ML-r2SCAN+rVV10 gives Al$_2$Ag$_2$Te$_3$S in #5 an isotopically pure average lattice thermal conductivity at 300 K (r2SCAN, BTE) of 0.93 W/mK.
ML-r2SCAN meta-GGA predicts that CaRh2Se4 in Pnma (temperature: 300) has an isotopically pure average lattice thermal conductivity at 300 K (r2SCAN, BTE) of 3.6 W/mK.
ML-r2SCAN meta-GGA gives europium oxyfluoride in #166 (at 300 K) a κ$_L$ (isotopically pure) of 8.7 W/mK.
ML-r2SCAN meta-GGA predicts that Sr5Au2O8 in I4/mmm (at 300 K) has a κ$_L$ (isotopically pure) of 4.6 W/mK.
ML-r2SCAN meta-GGA predicts that ScAlTiO$_5$ (scandium aluminum titanium oxide) in #36 has an isotopically pure average lattice thermal conductivity at 300 K (r2SCAN, BTE) of 9.1 W/mK.
ML-r2SCAN meta-GGA gives Ti3SnO8 in P1 (temperature: 300) an isotopically pure average lattice thermal conductivity at 300 K (r2SCAN, BTE) of 6.2 W/mK.
ML-r2SCAN meta-GGA predicts that Pb$_2$Sn$_4$NbAcN$_2$O$_{11}$ in #99 (at 300 K) has a κ$_L$ (isotopically pure) of 2.72 W/mK.
ML-r2SCAN+rVV10 gives C$_6$H$_4$CdN$_4$S$_2$ in #11 (temperature: 300) an isotopically pure average lattice thermal conductivity at 300 K (r2SCAN, BTE) of 1.07 W/mK.
ML-r2SCAN meta-GGA gives W$_4$V$_4$MnHfSe$_{16}$ in #4 an isotopically pure average lattice thermal conductivity at 300 K (r2SCAN, BTE) of 4.0 W/mK.
ML-r2SCAN meta-GGA gives SrGeAs2 in C2/c (temperature: 300) an isotopically pure average lattice thermal conductivity at 300 K (r2SCAN, BTE) of 1.10 W/mK.
ML-r2SCAN+rVV10 predicts that C$_6$N$_4$Se$_2$Cl$_2$ in #84 has an isotopically pure average lattice thermal conductivity at 300 K (r2SCAN, BTE) of 1.93 W/mK.
ML-r2SCAN meta-GGA predicts that SnSrTeO$_6$ in #163 (at 300 K) has a κ$_L$ (isotopically pure) of 8.1 W/mK.
ML-r2SCAN+rVV10 predicts that CdTeS in P213 (temperature: 300) has an isotopically pure average lattice thermal conductivity at 300 K (r2SCAN, BTE) of 1.13 W/mK.
ML-r2SCAN+rVV10 predicts that Na2Sr3ThS6 in C2/m (temperature: 300) has an isotopically pure average lattice thermal conductivity at 300 K (r2SCAN, BTE) of 2.65 W/mK.
ML-r2SCAN+U predicts that Ni$_3$SiO$_5$ in #2 (at 300 K) has a κ$_L$ (isotopically pure) of 9.1 W/mK.
ML-r2SCAN meta-GGA gives Rb5Na5Y2Mo8O32 in C2/m (at 300 K) a κ$_L$ (isotopically pure) of 0.81 W/mK.
ML-r2SCAN meta-GGA predicts that gadolinium scandate in #60 (at 300 K) has a κ$_L$ (isotopically pure) of 4.1 W/mK.
ML-r2SCAN+U predicts that Er$_2$Mn$_2$O$_7$ (erbium manganese oxide) in #227 (at 300 K) has a κ$_L$ (isotopically pure) of 4.8 W/mK.
ML-r2SCAN meta-GGA predicts that Zn$_2$ScTaO$_6$ (zinc scandium tantalum oxide) in #14 (temperature: 300) has an isotopically pure average lattice thermal conductivity at 300 K (r2SCAN, BTE) of 3.4 W/mK.
ML-r2SCAN+rVV10 gives MgCr$_2$SnSe$_6$ (magnesium chromium tin selenide) in #146 an isotopically pure average lattice thermal conductivity at 300 K (r2SCAN, BTE) of 5.5 W/mK.
ML-r2SCAN meta-GGA gives TlLaW$_2$O$_8$ (thallium lanthanum tungsten oxide) in #3 (at 300 K) a κ$_L$ (isotopically pure) of 1.23 W/mK.
ML-r2SCAN meta-GGA gives triclinic InV4BAt2Se4S4 in P-1, no. 2 an isotopically pure average lattice thermal conductivity at 300 K (r2SCAN, BTE) of 2.91 W/mK.
ML-r2SCAN+U predicts that ZnMnGeO4 in Pnma (at 300 K) has a κ$_L$ (isotopically pure) of 3.3 W/mK.
ML-r2SCAN meta-GGA gives GeSi$_7$C$_8$ in #186 an isotopically pure average lattice thermal conductivity at 300 K (r2SCAN, BTE) of 240 W/mK.